Approximate values from a learned model for real and hypothetical materials (not simulated directly).

At the ML-r2SCAN meta-GGA level, a neutral vacancy on the Ba sublattice (V_Ba) in Ba5Ga8Si12Ir15 (P2/m, No. 10) (Ba-rich) shows a formation energy of 2.88 eV. At the ML-r2SCAN with HSE06 band edges level, a Te antisite on the P site (Te_P) in CuTe2P3 (Cc, No. 9) (Δμ at the growth limit of lowest defect ΔHf) (remark: further charges may be stable) shows a ΔHf (EF = E_VBM + Eg/2) of 0.77 eV. At the ML-r2SCAN+rVV10 level, amorphous Cr59B21Ca20 oxynitride with 23% N (remark: a learned potential made the glass) shows a modulus of elasticity in tension of 85 GPa. According to ML-PBEsol+U, Li3BiO3 (P-1) has a high-frequency dielectric constant ε∞ of 3.95. At the ML-HSE06 hybrid DFT level, Sr3Zn2Sb4 (strontium zinc antimonide) (C2/m, No. 12) shows an estimated band gap of 0.00 eV. At the ML model of a dielectric-dependent hybrid + spin-orbit coupling level, the PbSnxTi1−xO3 (x = 0.5)–SrTixGe1−xO3 (x = 0.75) heterointerface grown on PbZr0.5Hf0.5O3(001) (remark: this method failed a lab check) shows an Ec(second layer) - Ec(first layer) of -0.34 eV. According to ML-r2SCAN meta-GGA, the (021) surface of Sr2As2O7 (C2/m) has a γ_surf of 0.63 J/m^2. At the ML-r2SCAN meta-GGA level, the (001) surface of Y2Cu(IO4)2(TeO3)2 (P-1) (from the bulk band edges) shows a VBM depth below vacuum of 6.27 eV. According to ML-r2SCAN meta-GGA, a Mg gate on a-Al2O3 (remark: a learned potential made the glass) has an unrelaxed Wad of 1.51 J/m^2. According to ML-r2SCAN with HSE06's shift, amorphous Si–Ca–O (30.1 at.% Si, 4.9 at.% Ca and 65 at.% O) (remark: a learned potential made the glass; this method failed a lab check) has an estimated Tauc band gap of 7.01 eV. According to ML-r2SCAN+rVV10, Fm-3m Cu(100) on Fm-3m FeN(100) (remark: this method failed a lab check) has a work per unit area to separate the interface into two free surfaces of 2.14 J/m^2. According to ML-r2SCAN+rVV10, C3F15Mo3Ga3Se4 (P-1, No. 2) has an electron effective mass of 5.6 m_e.